{"formula": "Pnnm Bi2O2S(021) on P-3m1 SnSe2(0001), fit 2", "xc": "ML-r2SCAN+rVV10", "remark": "this method failed a lab check", "work of separation [J/m²]": 0.30}
{"formula": "ScB12(100) [Fm-3m] on top of CdGeAs2(100) [I-42d]", "xc": "ML-r2SCAN+rVV10", "remark": "this method failed a lab check", "work of separation [J/m²]": 1.70}
{"formula": "ZnSiN2(010) [Pna2_1] on top of AuZn(111) [Pm-3m]", "xc": "ML-r2SCAN+rVV10", "remark": "this method failed a lab check", "work of separation [J/m²]": 1.75}
{"formula": "Pm-3m ZrIr3(100) on Fm-3m MgS(100)", "xc": "ML-r2SCAN+rVV10", "remark": "this method failed a lab check", "work of separation [J/m²]": 2.00}
{"formula": "Sn(100) [I4_1/amd] on top of Nb2InC(0001) [P6_3/mmc]", "xc": "ML-r2SCAN+rVV10", "remark": "this method failed a lab check", "work of separation [J/m²]": 3.28}
{"formula": "CoGa(110) [Pm-3m] on top of LaAlO3(110) [Pm-3m]", "xc": "ML-r2SCAN+rVV10", "remark": "this method failed a lab check", "work of separation [J/m²]": 1.13}
{"formula": "RhSi(110) [P2_13] on top of PtSi(100) [Pnma]", "xc": "ML-r2SCAN+rVV10", "remark": "this method failed a lab check", "work of separation [J/m²]": 2.80}
{"formula": "SiC(110) [F-43m] on top of YCuS2(100) [Pnma]", "xc": "ML-r2SCAN+rVV10", "remark": "this method failed a lab check", "work of separation [J/m²]": 1.32}